Machine-learning estimates for materials that may not exist (not first-principles results).

| crystal | space group | system | method | result |
|---|---|---|---|---|
| CaCo3 | P63/mmc | - | ML-r²SCAN | lowest of the three principal unscreened plasma energies 2.8 eV |
| MgSn3ZnGa | P21/m | - | ML-r²SCAN | interband contribution to ε_2 at 2 eV 28 |
| As2 Si1 Te1 Y4 | P2/m, #10 | - | ML-r²SCAN+rVV10 | bulk modulus under hydrostatic loading 75 GPa |
| Fe1 Nb1 W2 | Immm, #71 | - | ML-r²SCAN | electronic density of states at the Fermi level N(E_F) 0.58 per eV per atom |
| Cu1 O6 Se2 Zn1 | C2/c, #15 | - | ML-r²SCAN | Debye velocity 2.4 km s⁻¹ |
| Zn4As6N12S | I-43m | - | ML-r²SCAN | vibrational Helmholtz free energy at 600 K -21 meV atom⁻¹ |
| RhI3 | C2/m | - | ML-r²SCAN+rVV10 | Debye temperature from the first moment of the phonon density of states 223 K |
| Al3 Ge2 Te1 Y3 | P-62m, #189 | - | ML-r²SCAN | magnetic moment 0.00 Bohr magnetons per atom |
| CdGaSbS | R3m | at 300 K | ML-r²SCAN | frequency ω at which the normalized cumulative κ_L reaches 90% 79 cm-1 |
| B2 Fe1 Pt5 Y2 | P4/mbm, #127 | - | ML-r²SCAN | hyperbolic window width 0.00 eV |
| Ag1 Ca1 Fe1 La1 S6 | Pc, #7 | - | ML-r²SCAN+U | largest sphere-integrated spin magnetic moment 3.1 Bohr magnetons |
| ordered Ti0.5Zr1.5C | C2/m, #12 | - | ML-r²SCAN | interband contribution to ε_2 at 5 eV 10 |